ML estimates for possibly hypothetical materials (not first-principles results).

With ML-r2SCAN, we obtain for Ge$_{0.63}$Al$_{0.37}$O$_{1.53}$N$_{0.19}$ glass (remark: a learned potential made the glass) a predicted E$_g$ including tail states of 3.12 eV.

Calculations on Ge$_{30}$S$_{30}$Ga$_{23}$Si$_{17}$ glass with ML-r2SCAN+D3 (remark: a learned potential made the glass) yield a predicted E$_g$ (without band tails) of 1.59 eV.

Calculations on amorphous Si83Ag17 oxynitride with 32% N with ML-r2SCAN (remark: a learned potential made the glass) yield a predicted E$_g$ including tail states of 2.79 eV.

With ML-HSE06, we obtain for amorphous Ge19Sb9As24S48 (remark: a learned potential made the glass) a predicted E$_g$ (without band tails) of 2.26 eV.

Calculations on amorphous Si93Cr7 oxynitride with 40% N with ML-HSE06 (remark: a learned potential made the glass) yield a predicted E$_g$ including tail states of 3.62 eV.

Calculations on Se$_{72}$Sb$_{24}$Ga$_4$ glass with ML-HSE06 (remark: a learned potential made the glass) yield a predicted E$_g$ (without band tails) of 1.44 eV.

Calculations on S$_{54}$Sb$_{22}$Si$_{13}$Ge$_{11}$ glass with ML-HSE06 (remark: a learned potential made the glass) yield a predicted E$_g$ (without band tails) of 2.32 eV.

With ML-HSE06, we obtain for SiO$_2$-Al$_2$O$_3$-Y$_2$O$_3$-SrO glass (19.3 mol% Al$_2$O$_3$, 14.7 mol% SrO and 14 mol% Y$_2$O$_3$, balance SiO$_2$) (remark: a learned potential made the glass) a predicted E$_g$ including tail states of 5.58 eV.

Calculations on Se$_{52}$Te$_{24}$S$_{12}$Ga$_{12}$ glass with ML-HSE06 (remark: a learned potential made the glass) yield a predicted E$_g$ (without band tails) of 1.53 eV.

With ML-r2SCAN, we obtain for melt-quenched amorphous Si0.59Ti0.31Mg0.1O1.072N0.552 (remark: a learned potential made the glass) a predicted E$_g$ including tail states of 2.01 eV.

With ML-r2SCAN, we obtain for amorphous Si52Al48 oxynitride with 23% N (remark: a learned potential made the glass) a predicted E$_g$ including tail states of 3.66 eV.

Calculations on amorphous Si62La25Sr13 oxide with ML-HSE06 (remark: a learned potential made the glass) yield a predicted E$_g$ including tail states of 5.71 eV.